Calculated results with some random noise added

rutile SnO2 [P42/mnm], Nb on Sn's site next to a vacancy of Sn | approximate hybrid DFT (HSE06) (remark: Nb_Sn–v_Sn can rearrange into a lower defect; v_Sn(-4) may not be converged; v_Sn can rearrange into a lower defect) | E_b for (Nb(Sn)–v(Sn))[3−] formed from Nb(Sn)[+] + v(Sn)[4−] (isolated defects minus complex) 2.84 eV
monoclinic HfO2 [P2_1/c], aluminum-aluminum pair (Al(Hf)–Al(Hf)) | approximate hybrid DFT (HSE06) | E_b for (Al(Hf)–Al(Hf))[0] formed from Al(Hf)[0] + Al(Hf)[0] (isolated defects minus complex) 1.86 eV
hexagonal La2O3 [P-3m1], Al on La's site next to Al on La's site | approximate hybrid DFT (HSE06) | E_b for (Al(La)–Al(La))[+] formed from Al(La)[0] + Al(La)[+] (isolated defects minus complex) 0.37 eV
hafnon (HfSiO4), titanium-fluorine pair (Ti(Hf)–F(O)) | approximate hybrid DFT (HSE06) | E_b for neutral pair from neutral constituents (isolated defects minus complex) 3.24 eV
wurtzite AlN [P63mc], Sc on Al's site next to a vacancy of Al | approximate hybrid DFT (HSE06) (remark: Sc_Al–v_Al can rearrange into a lower defect; v_Al can rearrange into a lower defect) | E_b for (Sc(Al)–v(Al))[0] formed from Sc(Al)[0] + v(Al)[0] (isolated defects minus complex) 0.47 eV
InGaZnO4 [P2/m], F on O's site next to F on O's site, an ordered alloy | approximate hybrid DFT (HSE06) | E_b for Fermi energy at mid-gap (isolated defects minus complex) -0.13 eV
baddeleyite (ZrO2), niobium-magnesium pair (Nb(Zr)–Mg(Zr)) | approximate hybrid DFT (HSE06) | E_b for Fermi energy at the conduction band edge (isolated defects minus complex) -0.3 eV
4H-SiC, silicon-scandium pair (Si(C)–Sc(Si)) | approximate hybrid DFT (HSE06) | E_b for (Sc(Si)–Si(C))[3+] formed from Sc(Si)[0] + Si(C)[+] + 2 h⁺ (isolated defects minus complex) 3 eV
diamond cubic Si [Fd-3m], carbon-boron pair (C(i)–B(Si)) | approximate hybrid DFT (HSE06) | E_b for Fermi energy at the conduction band edge (isolated defects minus complex) 0.82 eV
cubic Sc2O3, nitrogen-nitrogen pair (N(O)–N(O)) | approximate hybrid DFT (HSE06) | E_b for (N(O)–N(O))[+] formed from N(O)[0] + N(O)[+] (isolated defects minus complex) 2.85 eV
molybdenite (MoS2) [P6_3/mmc], vacancy-tantalum pair (v(Mo)–Ta(Mo)) | approximate hybrid DFT (HSE06) | E_b for Fermi energy at mid-gap (isolated defects minus complex) -0.23 eV
β-Ga2O3 [C2/m], nitrogen-beryllium pair (N(O)–Be(Ga)) | approximate hybrid DFT (HSE06) (remark: Be_Ga–N_O(+4) has rearranged away from the named sites; Be_Ga–N_O(+4) may not be converged; the host may rearrange around Be_Ga–N_O(+4)) | E_b for (Be(Ga)–N(O))[4+] formed from Be(Ga)[0] + N(O)[4+] (isolated defects minus complex) 2.49 eV
wurtzite GaN [P6_3mc], lithium-indium pair (Li(Ga)–In(Ga)) | approximate hybrid DFT (HSE06) | E_b for (In(Ga)–Li(Ga))[0] formed from In(Ga)[0] + Li(Ga)[0] (isolated defects minus complex) 0.05 eV
Cu2O [Pn-3m], Cl on O's site next to interstitial H | approximate hybrid DFT (HSE06) (remark: the host may rearrange around Cl_O(-1); the host may rearrange around H_i(-1)) | E_b for Fermi energy at the conduction band edge (isolated defects minus complex) 0.7 eV
ordered Hf0.5Zr0.5O2 [Pc], silicon-lanthanum pair (Si(Hf)–La(Zr)), chemically ordered alloy | approximate hybrid DFT (HSE06) | E_b for Fermi energy at mid-gap (isolated defects minus complex) 0.8 eV
β-Si3N4 [P6_3/m], titanium-boron pair (Ti(Si)–B(Si)) | approximate hybrid DFT (HSE06) | E_b for Fermi energy at mid-gap (isolated defects minus complex) 0.29 eV